ML-r2SCAN and r2SCAN+rVV10 gives ZrScBe2AgSe2O4 in P-1 an εs of 16.
ML-DFT (r2SCAN) predicts that the (111) surface of MoGaPt in I4/mmm has an E_surf of 1.7 J m⁻².